At the ML-DFT (r2SCAN) level, VPdSe3S3 (C2/m) shows a solar absorptance at zero transmittance of 58.5 %. According to ML-DFT (r2SCAN), Y2NiPtAl4 (Amm2) has an Im ε_inter at ħω = 3 eV of 11.8. At the ML-r2SCAN+rVV10 level, In2AgTe4 (I-4, tetragonal) shows an Im ε_inter at ħω = 3 eV of 6.74. At the ML-DFT (r2SCAN) level, Rh2Pt2V12AlNb3 (Cm, monoclinic) shows a second-order elastic constant C13 of 146 GPa.